Calculated results with some random noise added

cubic Y₂O₃ (space group Ia3̄), Si_Y-Zr_Y pair; approximate HSE06 hybrid DFT; complex binding energy for (Si_Y–Zr_Y)[2+] formed from Si_Y[+] + Zr_Y[+] (energy released on pairing): -0.22 eV
diamond cubic Si, Al_Si-Sn_Si pair; approximate HSE06 hybrid DFT (remark: Al_Si–Sn_Si(0) may not be converged); complex binding energy for (Al_Si–Sn_Si)[0] formed from Al_Si[-] + Sn_Si[0] + h⁺ (energy released on pairing): -0.12 eV
α-quartz SiO₂ (space group P3₂21), Ge_Si-Liᵢ pair; approximate HSE06 hybrid DFT; complex binding energy for (Ge_Si–Liᵢ)[+] formed from Ge_Si[0] + Liᵢ[+] (energy released on pairing): -0.32 eV
4H-SiC, F_C-Oᵢ pair; approximate HSE06 hybrid DFT; complex binding energy for EF at the VBM (energy released on pairing): 2.57 eV
beta-Ga2O3 (space group C2/m), N on O's site next to interstitial H; approximate HSE06 hybrid DFT; complex binding energy for (N_O–Hᵢ)[2+] formed from N_O[+] + Hᵢ[+] (energy released on pairing): -0.13 eV
o-HfO₂ (space group Pca2₁), Sr_Hf-Zr_Hf pair; approximate HSE06 hybrid DFT; complex binding energy for (Sr_Hf–Zr_Hf)[2-] formed from Sr_Hf[2-] + Zr_Hf[0] (energy released on pairing): -0.14 eV
cubic diamond (C), Ge_C-Mg_C pair; approximate HSE06 hybrid DFT; complex binding energy for EF at midgap (energy released on pairing): 2.36 eV
HfZrO₄ (space group Pc), F_O-La_Hf pair, an ordered alloy; approximate HSE06 hybrid DFT; complex binding energy for neutral defects (energy released on pairing): 4.65 eV
CuAu-I ordered InGaAs₂ (space group P4̄m2), Si_Ga-Si_Ga pair, an ordered alloy; approximate HSE06 hybrid DFT (remark: Si_Ga–Si_Ga(+2) can rearrange into a lower defect); complex binding energy for EF at the CBM (energy released on pairing): -0.11 eV
2H-WS2 (space group P63/mmc), N on S's site next to interstitial H; approximate HSE06 hybrid DFT; complex binding energy for EF at midgap (energy released on pairing): 3.32 eV
CaF2 (space group Fm-3m), O on F's site next to Y on Ca's site; approximate HSE06 hybrid DFT; complex binding energy for (O_F–Y_Ca)[+] formed from O_F[0] + Y_Ca[+] (energy released on pairing): -0.28 eV
theta-Al₂O₃ (space group C2/m), N_O-Si_Al pair; approximate HSE06 hybrid DFT; complex binding energy for neutral defects (energy released on pairing): 5.16 eV
cubic InP (space group F4̄3m), Se_P-Si_In pair; approximate HSE06 hybrid DFT; complex binding energy for neutral defects (energy released on pairing): 0.09 eV
2H-MoS₂, F_S-F_S pair; approximate HSE06 hybrid DFT; complex binding energy for (F_S–F_S)[0] formed from F_S[0] + F_S[0] (energy released on pairing): 0.25 eV
sphalerite ZnSe, In_Zn-V_Se pair; approximate HSE06 hybrid DFT; complex binding energy for (In_Zn–V_Se)[3+] formed from In_Zn[+] + V_Se[2+] (energy released on pairing): -1.21 eV
wurtzite GaN (space group P6₃mc), Be_Ga-Fᵢ pair; approximate HSE06 hybrid DFT (remark: Be_Ga–F_i(+1) can rearrange into a lower defect; Be_Ga–F_i can rearrange into a lower defect; F_i can rearrange into a lower defect); complex binding energy for (Be_Ga–Fᵢ)[+] formed from Be_Ga[0] + Fᵢ[+] (energy released on pairing): 1.5 eV